These notes report only estimates from a machine-learned model of what the named methods would give, not calculations or measurements. Some random noise has been added.

When orthorhombic perovskite-type NaTaO3(010) covered first with 7.8 atoms of F per square nanometre and then with Cu(111) (remark: this method failed a lab check: a work of adhesion's change between two substrates) is treated with ML-estimated r2SCAN+rVV10, the work of adhesion (energy per area to part the interface into relaxed surfaces, leaving the impurity where the energy is lower) is 0.92 J/m².
What does ML-estimated r2SCAN+rVV10 give for the separation energy per unit area (after relaxation, impurity kept on the side that minimizes the energy) of the TiN(001)/Ti-ended 312 MAX-type Ti3SiC2(0001) junction incorporating a sheet density of 2.1e14 C atoms per cm² (remark: this method has passed no lab check, and failed one on pairs that react)? 2.62 J/m².
With ML-estimated r2SCAN, the impurity-modified work of separation for Ti(0001) deposited over 8.0 atoms of O per square nanometre on β-YF3-type YF3(001) (remark: not checked against measurements) is about 1.3 J/m².
For the RuAl(110)/ReB2(11-20) (rhenium diboride structure) stack with B at an areal density of 4.0 nm^-2 between the layers (remark: this method has passed no lab check, and failed one on pairs that react), ML-estimated r2SCAN+rVV10 gives the work of separation as 5.2 J/m².
Entry for an overlayer of Al(111) on B-ended aluminium diboride-type TaB2(0001) with 6.9e14 atoms/cm² of H at the buried interface (remark: this method has passed no lab check, and failed one on pairs that react): ML-estimated r2SCAN+rVV10 interfacial work of separation (both surfaces relaxed, impurity retained by the one that binds it more strongly) = 1.3 J/m2.
Modelling a film of K(110) on Si-ended X1 oxyorthosilicate-type La2SiO5(010) with 1.1e15 atoms/cm² of F at the interface (remark: not checked against measurements) with ML-estimated r2SCAN, one finds that the relaxed work of separation is 0.0 J/m².
In ML-estimated r2SCAN+rVV10, the relaxed adhesion energy (work per area to split the interface, minimized over which surface keeps the impurity) associated with tungsten carbide-type MoC(10-10) coated with RuAl(110), with B at 0.83 monolayer coverage at the boundary (remark: this method has passed no lab check, and failed one on pairs that react) is 4.53 J/m².
Next is Pt(111)/MgGa2O4(001) (spinel structure) with 1.0e15 F atoms per square centimetre between film and substrate (remark: this method failed a lab check: a work of adhesion's change between two substrates), where ML-estimated r2SCAN+rVV10 puts the impurity-modified work of separation at 1.1 J/m2.
Density functional theory with ML-estimated r2SCAN+rVV10 puts the relaxed adhesion energy (work per area to split the interface, minimized over which surface keeps the impurity) for Co(0001) deposited over 5.3 atoms of O per square nanometre on fluorite-type ThO2(111) (remark: this method failed a lab check: a work of adhesion's change between two substrates) at about 1.0 J/m².
The relaxed work of separation (impurity left on the energetically preferred surface) obtained with ML-estimated r2SCAN for the Cr(110)/N-ended TaN(11-21) (ε-TaN structure) stack with B at 0.17 monolayer coverage between the layers (remark: not checked against measurements) is about 3.9 J/m².
Density functional theory with ML-estimated r2SCAN+rVV10 puts the film-substrate work of separation (including relaxation, with the impurity remaining on the surface where it is more stable) for W(110) on Sr-ended cubic perovskite-type SrVO3(001) with Cl at a coverage of 0.17 ML where the two meet (remark: this method has passed no lab check, and failed one on pairs that react) at 0.5 J/m².
